Estimated by a model fitted to DFT

ML-estimated r²SCAN gives Ba interstitial migration in rhombohedral lanthanum aluminate (2+ charge state) a migration barrier of 1.7 eV.
surrogate HSE06 predicts that Be on Ga's site next to Na on In's site in CuAu-I ordered InGaAs2 (P-4m2) (an ordered alloy) has an association energy ((Be_Ga-Na_In)× from Be_Ga′ + Na_In× + h⁺, positive means attraction) of 0.27 eV.
ML-predicted r²SCAN gives Cr interstitial migration in wurtzite aluminum nitride (2+ charge state) a migration barrier of 2.33 eV.
ML-HSE06 gives interstitial F next to interstitial K in bixbyite In2O3 (Ia-3) an association energy (EF = Ev + Eg/2, positive means attraction) of 0.68 eV.
ML-estimated HSE06 predicts that S on O's site next to a vacancy of Al in α-Al2O3 (R-3c) (remark: shallow levels aren't counted) has a trap level Et − Ev (4+/3+) of 0.5 eV.
ML-estimated HSE06 predicts that a Mg–Li defect pair (Mg_Si–Li_Si) in beta-silicon nitride (P6_3/m, hexagonal) (remark: shallow levels aren't counted) has a trap level Et − Ev (-/2-) of 1.63 eV.
surrogate HSE06 predicts that a Ta–Sb defect pair (Ta_Ga–Sb_Ga) in monoclinic gallium oxide (remark: shallow levels aren't counted) has a trap level Et − Ev (+/0) of 3.86 eV.
surrogate HSE06 gives Sr on Hf's site next to interstitial Be in HfO2 (Pca21) (remark: shallow levels aren't counted) a trap level Et − Ev (2-/4-) of 5.72 eV.
ML-HSE06 gives diffusion of La-site Ag via La vacancies in hexagonal lanthanum oxide (4- charge state) a migration barrier of 1.55 eV.
ML-HSE06 predicts that a Ta–O defect pair (Ta_Ge–O_Ge) in rutile germanium dioxide (P4_2/mnm, tetragonal) (remark: shallow levels aren't counted) has a trap depth Ec − Et (2+/+) of 2.82 eV.
ML-HSE06 predicts that interstitial Cu next to interstitial Mn in diamond cubic Si (Fd-3m) (remark: shallow levels aren't counted) has a trap depth Ec − Et (2+/+) of 0.62 eV.
ML-predicted HSE06 gives a W–Cd defect pair (W_Zr–Cd_Zr) in monoclinic zirconia an association energy (n-type limit, EF = Ec, positive means attraction) of -0.18 eV.
ML-predicted HSE06 predicts that interstitial Fe next to interstitial N in alpha-quartz SiO2 (P3221) (remark: shallow levels aren't counted) has a trap depth Ec − Et (0/-) of 1.75 eV.
estimated r²SCAN gives As migration by the interstitial mechanism in SiC (F-43m) (3C, charge 0) a migration barrier of 1.73 eV.
ML-predicted HSE06 gives a Na–Ti defect pair (Na_i–Ti_Zr) in zircon-type ZrSiO4 an association energy ((Ti_Zr-Na_i)× from Ti_Zr′ + Na_i•, positive means attraction) of 0.84 eV.
ML-estimated HSE06 predicts that a Be–Sn defect pair (Be_i–Sn_Ga) in alpha-gallium nitride has an association energy (neutral defects, positive means attraction) of 0.06 eV.